Estimates, from a fitted model

ML-estimated index of refraction:
La12SiO20 | 2.0
WS4 (C2/c) | 2.7
TbCs3I6 | 1.8
Sr2HgS3 | 2.4
TaK3O4 (Pmn21) | 1.6
TiLi2Ba3S8C | 2.4
Nb0.34Ta0.66BO4 | 2.2
Sr2CaSi4B2O14 | 1.6
Bi2Mo2MgO10 | 2.3
Al2Cl6F15Sn3Tb3 | 1.7
GaRbC4O8 | 1.6
TaSBr3 | 2.3
Pt0.1Te0.9 | 4.6
CaIr0.62Pt0.38S3 | 3.1
SnAg2Br4 | 2.3
Cs2Ca2Se3O12 | 1.6
PbCuO3 | 2.7
K2SrC2O6 | 1.6
CaK3I3O13 | 1.6
F18Hg3Na6PdPt | 1.5
Ca2MgAs2H4O10 | 1.7
La12TiO20 | 2.0
MgIr2O4 | 2.4
SrMgGe2O6 | 1.8
La1.5Nd0.5TeO6 | 1.9
CuSeO4 | 1.9
AgRbS | 2.1
ZnO0.5S0.5 | 2.2
(NC4)2PtI4 | 2.1
P2Ga4O9 | 1.8
Cs3Bi0.66Sb1.34Br9 | 2.2
BaDy2Nb2O9 | 2.1